Estimated by a model fitted to DFT

Formula & Symmetry & Case & Method & Remark & Result \\
\hline
zinc-blende SiGe & F-43m & complex of a copper interstitial and an oxygen atom at an interstitial site, an ordered alloy & estimated HSE06 & shallow levels aren't counted & +1/-1 level relative to the VBM 1 eV \\
zinc-blende BAs & - & 1NN complex of substitutional Mn on the B site with Sc on the B sublattice & ML-predicted HSE06 & - & complex binding energy for total charge 0 0.08 eV \\
diamond cubic Si & - & interstitial copper paired with a copper atom at an interstitial site & estimated HSE06 & shallow levels aren't counted & +1/0 level relative to the VBM 0.67 eV \\
zinc-blende AlAs & - & substitutional Hf on the Al site and the B-on-Al substitution on neighbouring sites & surrogate HSE06 & - & stabilization energy of the pair in B_Al(0) + Hf_Al(+1) → B_Al–Hf_Al(+1) 0.08 eV \\